tetragonal Zr5Te4(110) deposited on palmierite-type Ba3P2O8(0001) by ML-r2SCAN+rVV10 (remark: this method failed a lab check) => work per unit area to separate the interface into two free surfaces 0.41 J/m2
monoclinic Ni3Sn4(001) deposited on δ-NbN(100) by ML-r2SCAN+rVV10 (remark: this method failed a lab check) => work per unit area to separate the interface into two free surfaces 1.61 J/m2
hexagonal Sr(10-10) deposited on cubic InAs(110), lattice match 2 by ML-r2SCAN+rVV10 (remark: this method failed a lab check) => work per unit area to separate the interface into two free surfaces 1.60 J/m2
R-3m PtCoO2(01-12) on Cmc21 HfGeTe4(010) by ML-r2SCAN+rVV10 (remark: this method failed a lab check) => work per unit area to separate the interface into two free surfaces 0.62 J/m2
cubic Ir(111) deposited on rock-salt KF(100) by ML-r2SCAN+rVV10 (remark: this method failed a lab check) => work per unit area to separate the interface into two free surfaces 0.42 J/m2
hexagonal Nb2AlC(0001) deposited on trigonal CaSb2O6(10-12) by ML-r2SCAN+rVV10 (remark: this method failed a lab check) => work per unit area to separate the interface into two free surfaces 4.18 J/m2
orthorhombic MgB4(001) deposited on cubic BAs(110) by ML-r2SCAN+rVV10 (remark: this method failed a lab check) => work per unit area to separate the interface into two free surfaces 2.14 J/m2
P-3m1 Cs2PtC2(10-10) on P63/mmc Ti2AlC(0001) by ML-r2SCAN+rVV10 (remark: this method failed a lab check) => work per unit area to separate the interface into two free surfaces 0.55 J/m2
Pm-3m TbZn(100) on Pnma ScAlO3(001) by ML-r2SCAN+rVV10 (remark: this method failed a lab check) => work per unit area to separate the interface into two free surfaces 2.05 J/m2
MoSi2-type TaNi2(001) deposited on hexagonal V2AlC(10-10) by ML-r2SCAN+rVV10 (remark: this method failed a lab check) => work per unit area to separate the interface into two free surfaces 3.45 J/m2
columbite CaNb2O6(010) deposited on cubic Mg2Ge(110) by ML-r2SCAN+rVV10 (remark: this method failed a lab check) => work per unit area to separate the interface into two free surfaces 1.02 J/m2
orthorhombic SrRuO3(100) deposited on hexagonal WS2(0001) by ML-r2SCAN+rVV10 (remark: this method failed a lab check) => work per unit area to separate the interface into two free surfaces 0.50 J/m2
cubic Rb2S(110) deposited on tetragonal Pb2ZrTiO6(110) [perovskite (100)] by ML-r2SCAN+rVV10 (remark: this method failed a lab check) => work per unit area to separate the interface into two free surfaces 1.02 J/m2
P63mc InN(0001)B on Pca21 PtGeSe(010) by ML-r2SCAN+rVV10 (remark: this method failed a lab check) => work per unit area to separate the interface into two free surfaces 1.44 J/m2
hexagonal Tb(10-11) deposited on α-Mg3Sb2(10-11) by ML-r2SCAN+rVV10 (remark: this method failed a lab check) => work per unit area to separate the interface into two free surfaces 1.65 J/m2
rhombohedral RbSmO2(0001) deposited on C15 HfMo2(100) by ML-r2SCAN+rVV10 (remark: this method failed a lab check) => work per unit area to separate the interface into two free surfaces 0.38 J/m2